formula  symmetry  system  functional  remark  result
tetragonal Lu2RhMg  #123  -  ML-r2SCAN+rVV10  -  electronic density of states at the Fermi level N(EF) 0.594 per eV per atom
orthorhombic calcium monoaluminate (CaAl2O4)  #62  -  ML-r2SCAN meta-GGA  -  elastic anisotropy index Aᵁ 0.094
cubic Cu4P6ON12  #217  evaluated at temperature T = 300 K  ML-r2SCAN meta-GGA  -  v_median of heat-carrying phonons 3.84 km s⁻¹
orthorhombic calcium lanthanum sulphide (CaLa2S4)  #53  -  ML-r2SCAN+rVV10 shifted to the HSE06 gap  -  estimated absorption onset relative to the band gap 0.672 eV
orthorhombic Mn4AgZnN2  #38  -  ML-r2SCAN meta-GGA  -  plasma frequency along the direction where it is lowest 1.35 eV
MgO(100) [Fm-3m] with an AlB2(0001) [P6/mmm] overlayer, lattice match 2  -  -  ML-r2SCAN+rVV10  -  potential step due to the interface dipole 1.18 eV
MnSb(10-10) [P63/mmc] with a BaNbO3(100) [Pm-3m] overlayer, lattice match 2  -  -  ML-r2SCAN+rVV10  -  contact potential difference -2.37 eV
cubic Bi3Sc2Al3O12  #230  -  ML-r2SCAN meta-GGA  -  upper limit of the phonon spectrum 809 cm^-1
hexagonal Ti3IrPd2Be3  #189  -  ML-r2SCAN meta-GGA  -  electronic density of states at the Fermi level N(EF) 0.62 per eV per atom
orthorhombic Zr3NiN  #63  -  ML-r2SCAN meta-GGA  -  interband part of Im ε(ω) at a photon energy of 1 eV 33.1
hexagonal Lu3Mn3AlFe24Ni8  #194  -  ML-r2SCAN meta-GGA  -  bandgap calculated with spin–orbit coupling (SOC) 0.00 eV
orthorhombic RuAsP  #31  silicon on the phosphorus site, under the most favorable growth conditions for the defect  ML-r2SCAN with HSE06 band edges  further charges may be stable  defect formation energy of the 0 charge state for EF at the valence band edge 1.25 eV
KTl2MnBr5  Cmc21  -  ML-r2SCAN+rVV10  -  formation enthalpy with spin-orbit coupling -1.19 eV per atom
amorphous As43Te44Se13  -  -  ML-r2SCAN+rVV10  a learned potential made the glass  average CN 2.5
tetragonal ZrTi2Ga5  #139  -  ML-r2SCAN meta-GGA  -  elastic tensor component C66 87.4 GPa
Ge0.5Te0.24Ga0.16Sb0.1 glass  -  -  ML-r2SCAN+rVV10  a learned potential made the glass  average CN 3.6